Estimates for ideal, clean interfaces

Crystal  Theory  Work per unit area to separate the interface into two free surfaces [J/m²]
Co2B(101) [I4/mcm]/TaNi2(001) [I4/mmm]  estimated r2SCAN+rVV10  4.97